ML-r²SCAN gives the (001) surface of Sr8In6Ga5Ge3 (P42/mnm) a surface energy of 0.65 J m-2.